Estimates for ideal, clean interfaces

Pbcn Mo2C(010)/P4_2/mnm CoF2(100) by surrogate r²SCAN+rVV10 (remark: this method failed a lab check: work of separation) -> work of separation 1.9 J/m²
P-3m1 PtSe2(0001)/I4/mcm CuAl2(110) by surrogate r²SCAN+rVV10 -> work of separation 0.76 J/m²
R-3m KYS2(0001)/R-3m TlBiTe2(01-12) by surrogate r²SCAN+rVV10 -> work of separation 0.25 J/m²
P6/mmm TiB2(10-12)/I4/mmm TiGa3(001) by surrogate r²SCAN+rVV10 -> work of separation 3.62 J/m²